Q: What does ML-HSE06 give for glassy GaSiAsSe (atomic ratio Ga:Si:As:Se = 27:27:18:28) (remark: a learned potential made the glass)?
A: The estimated bandgap energy with band tails omitted is 2.12 eV.

Q: What does ML-r2SCAN give for amorphous Si93Al7 oxynitride with 11% N (remark: a learned potential made the glass)?
A: The estimated bandgap with tail states is 4.33 eV.

Task: estimate the ML-r2SCAN result for glassy Si<sub>32.78</sub>Y<sub>0.67</sub>O<sub>66.56</sub> (remark: a learned potential made the glass).
Answer: estimated bandgap with tail states 5.28 eV

Task: estimate the ML-r2SCAN result for glassy Si<sub>20.1</sub>Mg<sub>19.6</sub>Ca<sub>3.9</sub>O<sub>41.7</sub>N<sub>14.7</sub> (remark: a learned potential made the glass).
Answer: estimated bandgap with tail states 3.27 eV

Task: estimate the ML-r2SCAN+D3 result for amorphous Si33Ge30Se22S15 (remark: a learned potential made the glass).
Answer: estimated bandgap energy with band tails omitted 1.53 eV

Q: What does ML-r2SCAN+D3 give for glassy SiS (atomic ratio Si:S = 72:28) (remark: a learned potential made the glass)?
A: The estimated bandgap energy with band tails omitted is 1.74 eV.

Q: What does ML-r2SCAN+D3 give for glassy AlAsTeSe (atomic ratio Al:As:Te:Se = 13:38:25:24) (remark: a learned potential made the glass)?
A: The estimated bandgap energy with band tails omitted is 1.34 eV.

Q: What does ML-HSE06 give for amorphous Sb96La4 oxide (remark: a learned potential made the glass)?
A: The estimated bandgap with tail states is 3.43 eV.

Q: What does ML-r2SCAN+D3 give for glassy GeSbTeSe (atomic ratio Ge:Sb:Te:Se = 19:17:24:40) (remark: a learned potential made the glass)?
A: The estimated bandgap energy with band tails omitted is 1.35 eV.

Task: estimate the ML-r2SCAN result for glassy Y<sub>15.7</sub>Si<sub>12.2</sub>Ta<sub>7</sub>O<sub>65.2</sub> (remark: a learned potential made the glass).
Answer: estimated bandgap with tail states 4.16 eV

Task: estimate the ML-HSE06 result for glassy Si<sub>21</sub>La<sub>7.7</sub>Sr<sub>5.5</sub>Al<sub>2.6</sub>O<sub>63.1</sub> (remark: a learned potential made the glass).
Answer: estimated bandgap with tail states 5.67 eV

Task: estimate the ML-HSE06 result for amorphous Sb52La30Si18 oxynitride with 34% N (remark: a learned potential made the glass).
Answer: estimated bandgap with tail states 3.15 eV